# Surrogate-model predictions for possibly hypothetical materials (not first-principles results)

* HfGeF$_8$ in #66, Eu$_\text{Hf}$, in the growth regime where the defect forms most readily: ML-r2SCAN with HSE06 band edges (remark: further charges may be stable) ΔH$_f$ (E$_F$ = E$_{VBM}$ + E$_g$/2) 0.85 eV
* non-crystalline Ti–Nb–B–O (11.6 at.% Ti, 11.3 at.% Nb, 10.3 at.% B and 66.8 at.% O): ML-r2SCAN+rVV10 (remark: a learned potential made the glass) formation energy relative to the pure elements -2.89 eV atom⁻¹
* Re(0001) on SnO$_2$(100): ML-r2SCAN+rVV10 (remark: this method failed a lab check) work of separation 2.77 J/m^2
* Li$_2$SnVO$_4$ in #12, temperature: 300 K: ML-r2SCAN+U isotopically pure κ$_{ph}$ 7.1 W/(m·K)
* ZrNi$_3$Si$_2$ (11$\bar{3}$) in #12: ML-RPBE energy of adsorption of CO (GGA-RPBE) -1.54 eV
* La3Sb2As in Immm: ML-r2SCAN+rVV10 bulk modulus 61 GPa
* MgMo$_2$O$_4$ in #139: ML-r2SCAN+U and HSE06 static dielectric constant 11.8
* largely disordered BeZr on amorphous SiO2: ML-r²SCAN (remark: a learned potential made the glass) unrelaxed work of separation 3.33 J/m^2
* C14 ZrOs$_2$ (10$\bar{1}$2): ML-r²SCAN E$_{vac}$ − E$_F$ 4.13 eV
* InGaAs$_2$(001) contacted by Mo$_3$Ga: ML-r2SCAN with HSE06 band edges (remark: this method failed a lab check) n-SBH -0.04 eV
* CuInHfS$_3$ in #63: ML-r2SCAN+rVV10 E$_f$ -1.11 eV atom⁻¹
* AgLaZrTiTe$_6$ in #149: ML-r²SCAN estimated band-gap energy 0.08 eV
* KNiIrCl$_6$ in #149: ML-r2SCAN+U+rVV10 (remark: without LO-TO splitting) highest-frequency Γ mode without LO–TO splitting 320 1/cm
* 1L MoSi$_2$N$_4$ on a VTe$_2$ electrode: ML-r2SCAN+rVV10 unrelaxed work of separation W$_{sep}$ 0.29 J/m^2
* Lu$_{0.8}$Hf$_{0.2}$O$_{1.6}$ deposited on GaN: ML-r2SCAN with hybrid band edges (remark: a learned potential made the glass; this method failed a lab check) conduction band offset E$_c$(insulator) − E$_c$(semiconductor) 1.48 eV
* LaTi$_2$Au$_3$ (110) in #65: ML-GGA-PBEsol E$_{vac}$ − E$_F$ 3.47 eV